# Surrogate-model predictions (not first-principles results)

We ran ML-r²SCAN+rVV10 with HSE06 band edges on Nb(110) deposited on GaPO4(01−12) and found that its ΦBn is 2.3 eV. We ran ML-r²SCAN+rVV10 with HSE06 band edges on Be(0001) deposited on KMgF3(110) and found that its ΦBn is 3.5 eV. When Hf(0001) deposited on MgSiN2(100) is calculated with ML-r²SCAN+rVV10 with HSE06 band edges, the ΦBn is 2.5 eV. When K(110) deposited on NaF(110) is calculated with ML-r²SCAN+rVV10 with HSE06 band edges, the ΦBn is 1.6 eV. When Ba(110) deposited on Y2SiO5(−111) is calculated with ML-r²SCAN+rVV10 with HSE06 band edges, the ΦBn is 1.6 eV. We ran ML-r²SCAN+rVV10 with HSE06 band edges on CoAl(110) deposited on Si-terminated La2SiO5(010) and found that its ΦBn is 2.2 eV. We ran ML-r²SCAN+rVV10 with HSE06 band edges on W(110) deposited on Sc2O3(110) and found that its ΦBn is 1.7 eV. We ran ML-r²SCAN+rVV10 with HSE06 band edges on Rh(001) deposited on Ta2O5(100) and found that its ΦBn is 1.4 eV. We ran ML-r²SCAN+rVV10 with HSE06 band edges on Rh(111) on LiYF4(101) (scheelite structure) and found that its ΦBn is 4.6 eV. When Cr(110) deposited on CaO(001) is calculated with ML-r²SCAN+rVV10 with HSE06 band edges, the ΦBn is 2.0 eV. We ran ML-r²SCAN+rVV10 with HSE06 band edges on Rh(111) deposited on Ta3N5(011) and found that its ΦBn is 0.5 eV. When Al(001) on NaCl(001) (rock salt structure) is calculated with ML-r²SCAN+rVV10 with HSE06 band edges, the ΦBn is 3.3 eV.